Estimates, from a fitted model

# ML-estimated Debye temperature Θ_D [K]; ML-estimated temperature of fusion [kelvins]
MoH₆C₉O₃: 292 566
Cu₀.₀₅As₁.₉S₀.₁₁₆Te₂.₇₈₄ (C2/m): 179 644
Ta₀.₀₅Mo₀.₉₅: 446 2758
Ag0.88Nb3O0.14N3.86 (P63/mcm): 455 2009
Cr1.8Fe0.2GeC: 507 1546
In₃Ir₄Sb₄: 219 1439
Sr₃CdIr₂B₉: 468 2023
Gd₀.₇₆Ta₀.₂₄: 183 1557
Y₃As₅Pd₆: 260 1557
iridium diboride: 423 1765
SrGaIr: 212 1346
AlSiPt₅: 291 1693
Ta₀.₉₄Mo₀.₀₆: 267 2945
BaFeGe₃: 267 1165
La₂Pt₃Si₅ (P4/mnc): 340 1910
Mo₀.₈₄Re₀.₁₆: 429 2623